A fitted model's guesses for real and hypothetical materials

ML-HSE06 + spin-orbit coupling gives the ZnS0.875Te0.125–ZnS0.5625Te0.4375 heterointerface on Zn0.9375Cd0.0625S(110) (remark: this method failed a lab check) a band offset CBM(second layer) − CBM(first layer) of 0.02 eV.